Surrogate-model predictions

At the ML-HSE06 level, a complex of Se replacing a Si atom and a K atom at an interstitial site in 4H-SiC (remark: shallow levels aren't counted) shows an energy of the +2/+1 transition above the valence band top of 1.47 eV. At the ML-HSE06 level, the first-neighbour pair formed by the Hf vacancy and an extra Co atom between lattice sites in monoclinic HfO2 shows a binding energy (positive if they attract) (v_Hf(-3) + Co_i(+2) → v_Hf–Co_i(-1)) of 4.54 eV. According to surrogate HSE06, interstitial Fe next to interstitial Na in diamond cubic Si (Fd-3m) has a binding energy of the complex formed via Fe_i(+1) + Na_i(+1) → Fe_i–Na_i(+2) of -0.25 eV. According to ML-predicted HSE06, an indium atom occupying a zirconium site paired with tin at a zirconium site in baddeleyite (ZrO2) has an equilibrium binding energy at the conduction band's bottom of -0.18 eV.